Crystal  Symmetry  Case  Theory  Remark  Formation energy (EF = Eg/2) [eV]
CuSbSe₂  #62  point defect Ni_Cu, at the allowed chemical potentials that minimize its formation energy  ML-r2SCAN+rVV10 with HSE06 band edges  further charges may be stable  0.64